{"compound": "ScRh3Ge2", "space_group": "Imma, orthorhombic", "method": "ML-r2SCAN", "reflectance (450 nm) [%]": 48.7}
{"compound": "Rb2SnF6", "space_group": "P-3m1", "method": "ML-r2SCAN", "predicted gap slope with log volume [eV]": -1.40}